# Predictions of a model fitted to DFT

- AlCuNiZr (F4̄3m, No. 216): ML-r²SCAN reflectance (550 nm) 41.2 %
- Cu₄MgZr (F4̄3m, No. 216): ML-r²SCAN reflectance (550 nm) 62.1 %
- TiVCo2Pt2 (P-43m): ML-r²SCAN reflectance (550 nm) 60.4 %
- CuRu₄Ta₃ (Im3̄m, No. 229): ML-r²SCAN reflectance (550 nm) 55.7 %
- SnZnMnIr (Pmmm, No. 47): ML-r²SCAN reflectance (550 nm) 49.4 %
- HfCuSn2 (Cmcm): ML-r²SCAN reflectance (550 nm) 56.5 %
- La2Pd4SbZn3 (P-4m2): ML-r²SCAN reflectance (550 nm) 52.7 %
- TiVFe4B12 (C2/c): ML-r²SCAN reflectance (550 nm) 50.4 %
- La4InGe3 (Pmm2): ML-r²SCAN reflectance (550 nm) 45.7 %
- Pd₂NbZr₂Hf (P2/m, No. 10): ML-r²SCAN reflectance (550 nm) 59.7 %
- Rh₅IrMo₃Ga₃Ta₆ (R3m, No. 160): ML-r²SCAN reflectance (550 nm) 55.8 %
- Ga₈MgAg₆ (Pbca, No. 61): ML-r²SCAN reflectance (550 nm) 77.3 %
- Y₄Ir (R3̄m, No. 166): ML-r²SCAN+rVV10 reflectance (550 nm) 47.2 %
- Ga2Co5B4Rh5Au4 (Fmmm): ML-r²SCAN reflectance (550 nm) 55.4 %
- Rh₂Y₃Ge₃ (Cmcm, No. 63): ML-r²SCAN reflectance (550 nm) 43.5 %
- Sn₂Au₄Sr₃ (C2/m, No. 12): ML-r²SCAN reflectance (550 nm) 54.3 %